# Output of a DFT surrogate for materials that may not exist (not simulated directly)

formula	space group	theory	shear elastic modulus [GPa]
Ti2O3(NO3)2	C2/m	ML-r²SCAN+U	19.8